Rough figures, taken from calculations and perturbed at random.

The approximate DFT-r2SCAN value of the migration barrier (in all three dimensions) for Vac_Al-mediated Ge_Al diffusion in zinc-blende aluminium arsenide (q=-2) is 1.93 eV.
Going by approximate DFT-r2SCAN, the unrelaxed work of separation for crystalline TaZrC2 on amorphous ZrO2 with 7 O/nm² between them (remark: a learned potential made the glass) should be about 3.05 J/m².
Within approximate DFT-HSE06, the binding energy (positive if they attract) (between neutral defects) for the Gaᵢ-C_N associate in wurtzite gallium mononitride comes to about 3.85 eV.
According to approximate DFT-r2SCAN, the free energy of segregation to grain boundaries for Si dissolved in Ru at 400 K equals -0.8 eV.
System: Li dissolved in Co at 450 K; functional: approximate DFT-r2SCAN; segregation energy at the deepest site: about -0.6 eV.
Modelling R-3m GeSb2Te4(0001) on Fm-3m GeTe(111) with approximate r2SCAN+rVV10 with HSE06 band edges, one finds that the valence offset (film less substrate) is about -0.1 eV.
What does approximate HSE06+SOC give for the shift of the electron barrier of phosphorus incorporated interstitially in an amorphous Ti₀.₅₀Si₀.₅₀ film contacting Si (site 1 of sample 23, with 3 titanium and 3 silicon neighbors)? about 0.01 eV.
Property: electron barrier from the first layer into the second; system: the junction between Si₁₋ₓGeₓ (x = 0.96875) and AlAs₁₋ₓSbₓ (x = 0.25), pseudomorphic on Ge(110) (remark: this method failed a lab check: barrier for electrons); approximate HSE06+SOC value: -0.26 eV.
The binding energy (positive if they attract) (between neutral defects) that approximate DFT-HSE06 assigns to As on N's site next to Be on Ga's site in wurtzite GaN (P63mc) (remark: As_N–Be_Ga can rearrange into a lower defect) is about 1.55 eV.
Entry for the Ge_Si-Au_Si associate in diamond cubic elemental silicon (Fd3̄m) (remark: at or just beyond a band edge in HSE06): approximate DFT-HSE06 transition level above valence band (+2/+1) = about 0.05 eV.
Question: For Mn interstitial migration in rutile tin(IV) oxide (q=+3, unpaired electrons: 4), what is the migration barrier (along [0 0 1]) in approximate DFT-HSE06? Answer: 0.4 eV.
In approximate r2SCAN+rVV10, the unrelaxed work of separation associated with 1L MoTe₂ on a Ta (111) electrode is 1.93 J/m².
The segregation energy (from the interior of In0.5Al0.5P) for Zn substituting for Al, Ga or In at the In₀.₅Al₀.₅P/In₀.₅Ga₀.₅P(001) interface (sheet concentration of 1.55×10¹⁴ atoms/cm²), according to approximate DFT-r2SCAN, is -0.17 eV.
Going by approximate DFT-r2SCAN, the segregation energy per defect for a Σ3(112) grain boundary in Cu with S in hole 1 and S for its tight atom should be -0.51 eV.
Question: For the junction between AlAs₁₋ₓPₓ (x = 0.1875) and GaAs₁₋ₓPₓ (x = 0.6875), pseudomorphic on GaAs(001), what is the hole barrier from the first layer into the second in approximate HSE06+SOC? Answer: about -0.41 eV.
